Properties predicted by machine learning for possibly hypothetical materials (not first-principles results):

[ML-DFT-r2SCAN] amorphous Si0.91B0.09 (remark: a learned potential made the glass): density = 3.82 g/cc
[ML-r2SCAN, quasi-harmonic to first order] RbBaBi (Pnma): r²SCAN orientation-averaged coefficient of linear thermal expansion at 300 K = 21.5 ×10⁻⁶ K⁻¹
[ML-DFT-r2SCAN] In1 Sb3 Zr2 (P-4m2): intraband plasma frequency = 3.62 eV
[ML-DFT-r2SCAN] Zr3Ir/AlN (0001) metal-semiconductor junction: interface energy = 1.28 J/m^2